Properties predicted by machine learning for real and hypothetical materials (not simulated directly)

ML-r²SCAN+rVV10 gives the (100) surface of C6H15NO8 in P21 a surface energy σ of 0.24 J/m^2.
ML-r²SCAN+rVV10 predicts that the (110) surface of Ti2NbHg in Fm-3m has a surface energy σ of 2.09 J/m^2.
ML-r²SCAN gives the (100) NbMnSb surface in F4̄3m, no. 216 a surface energy σ of 1.56 J/m^2.
ML-r²SCAN predicts that the (111) surface of YHf6Al2SbN3 in P4132 has a surface energy σ of 1.64 J/m^2.
ML-r²SCAN gives the (001) Re₃C₂ surface in Fddd, no. 70 a surface energy σ of 3.26 J/m^2.
ML-r²SCAN predicts that the (011̄2) CoTi surface in R3̄m, no. 166 has a surface energy σ of 2.35 J/m^2.
ML-r²SCAN+rVV10 gives the (011) Ba₃Au₄As₄ surface in Immm, no. 71 a surface energy σ of 0.70 J/m^2.
ML-r²SCAN gives the (20-1) surface of VSb2O7 in C2/c a surface energy σ of 0.81 J/m^2.